Task: estimate the ML-RPBE result for the (114) facet of tetragonal HgPt3 in I4/mmm.
Answer: ΔE_O (RPBE) 1.54 eV

Task: estimate the ML-r2SCAN+rVV10 result for the (01-18) facet of rhombohedral K3Te8ThY3 in R-3m.
Answer: ionization potential 4.91 eV

Q: What does ML-r2SCAN+rVV10 with HSE06 band edges give for Ge vacancy in GeTe in Pnma (in the growth that favours it most) (remark: further charges may be stable)?
A: The E_form (E_F at midgap) is 0.09 eV.

Task: estimate the ML-DFT (r2SCAN) result for triclinic BaC8In2N14Pb in P1.
Answer: high-frequency dielectric constant ε_∞ (r2SCAN) 3.67

Task: estimate the ML-r2SCAN+rVV10 result for Al9Te4H3Se6S2 in P-1.
Answer: shear modulus 14.8 GPa

Q: What does ML-hybrid DFT (HSE06) give for orthorhombic PbSiTa in Cmcm?
A: The estimated electronic band gap is 0.00 eV.

Q: What does ML-r2SCAN with HSE06 band edges give for interstitial Cl (Cl_i) in orthorhombic CClLaN2 in Cmcm (remark: further charges may be stable)?
A: The E(0/-) - E_VBM is 1.46 eV.

Task: estimate the ML-DFT (r2SCAN) result for the TiS–SiGe(110) interface.
Answer: areal energy density of the interface 1.20 J/m^2

Q: What does ML-DFT (r2SCAN) give for trigonal Cs2O6PdTe in P-31c?
A: The effective mass (holes) is 8.1 m₀.

Task: estimate the ML-r2SCAN+rVV10 result for Cu4AgSb2AuSe8 in Pmm2.
Answer: ΔH_f -0.16 eV/atom

Q: What does ML-r2SCAN+U and HSE06 give for Fe2(CO3)3 in Immm?
A: The static relative permittivity is 8.9.

Task: estimate the ML-HSE06 + spin-orbit coupling result for the interface of Hg0.25Cd0.6875Mg0.0625Te with InSb, pseudomorphic on CdTe(001) (remark: this method failed a lab check).
Answer: CBM of InSb relative to Hg0.25Cd0.6875Mg0.0625Te -0.23 eV

Q: What does ML-HSE06 + spin-orbit coupling give for the interface of In0.0625Ga0.9375As0.875Sb0.125 with GaAs1−xSbx (x = 0.75), pseudomorphic on GaAs(001) (remark: this method failed a lab check)?
A: The CBM of GaAs0.25Sb0.75 relative to In0.0625Ga0.9375As0.875Sb0.125 is 0.28 eV.

Task: estimate the ML-DFT (r2SCAN) result for the (021) facet of orthorhombic Al4B2Mo2Ru in Pmmn.
Answer: surface energy γ 2.24 J/m^2

Q: What does ML-r2SCAN with hybrid band edges give for a-YO1.09N0.27/monolayer MoS2 (remark: a learned potential made the glass; this method failed a lab check)?
A: The electron injection barrier is 2.76 eV.

Task: estimate the ML-hybrid DFT (HSE06) result for KPr6TlCoBr14 in Imma (remark: 4f levels left out).
Answer: estimated electronic band gap 1.09 eV

Q: What does ML-r2SCAN with HSE06 band edges give for Tb on Pb's site in Pb2Ac2O7 in Imma (remark: further charges may be stable; 4f levels left out)?
A: The E(+/0) - E_VBM is 0.50 eV.

Q: What does ML-r2SCAN+rVV10 with HSE06 band edges give for F-43m BN(110) on top of Fm-3m KCl(110)?
A: The VBM of BN relative to KCl is 0.62 eV.

Q: What does ML-DFT (r2SCAN) give for amorphous Si51Ta49 oxide (remark: a learned potential made the glass)?
A: The static k value is 8.8.

Task: estimate the ML-DFT (r2SCAN) result for a neutral vacancy on the N sublattice (V_N) in orthorhombic NSc3Zn in Cmcm (nitrogen-rich environment).
Answer: energy of formation 4.85 eV

Q: What does ML-r2SCAN with HSE06 band edges give for N on Ge's site in Ca2Mg2GeSi in P4mm (in the growth that favours it most) (remark: further charges may be stable)?
A: The E_form (E_F at midgap) is 1.75 eV.

Q: What does ML-DFT (r2SCAN) give for the (112) facet of triclinic Cu13Ga2 in P-1?
A: The surface energy γ is 1.42 J/m^2.

Q: What does an ML model of a learned potential give for SiO2–Al2O3 glass (88.9 mol% SiO2, 11.1 mol% Al2O3)?
A: The density is 2.25 g/cc.

Task: estimate the ML-DFT (r2SCAN) result for the crystalline HfSc/a-HfO2 interface, with 4.5 O/nm² at the interface (remark: a learned potential made the glass; this method failed a lab check).
Answer: effective gate work function φ_m,eff 3.41 eV

Q: What does ML-r2SCAN with HSE06's shift give for SiO2–P2O5–B2O3 glass (93.6 mol% SiO2, 4.8 mol% P2O5, 1.6 mol% B2O3) (remark: a learned potential made the glass; this method failed a lab check)?
A: The estimated optical band gap (Tauc) is 8.03 eV.

Q: What does ML-DFT (r2SCAN) give for monoclinic O8Rh2SiZn3 in C2/m?
A: The shear modulus is 70 GPa.

Q: What does ML-r2SCAN with HSE06 band edges give for a substitutional Mo impurity at the vanadium site (Mo_V) in tetragonal lanthanum vanadate in I4_1/amd (remark: further charges may be stable)?
A: The E(+/0) - E_VBM is 3.74 eV.

Q: What does ML-r2SCAN+rVV10 with HSE06 band edges give for R-3m Ge4As2Te7(0001) on Fm-3m GeTe(100)?
A: The VBM of Ge4As2Te7 relative to GeTe is -0.16 eV.

Q: What does ML-DFT (r2SCAN) give for the (116) facet of tetragonal Pt2Sc in I4_1/acd?
A: The WF is 4.31 eV.

Task: estimate the ML-DD-RSH-CAM with spin-orbit coupling result for Ba18LaTeAs5Se12 in Pnma.
Answer: estimated electronic band gap 1.63 eV

Q: What does an ML model of a learned potential give for a-Si23.4La6.8Ta5.8O49.3N14.7?
A: The density is 4.28 g/cc.

Task: estimate the ML-r2SCAN+rVV10 result for triclinic As8Pd2RbSe19SnTl5 in P-1.
Answer: effective mass (holes) 1.97 m₀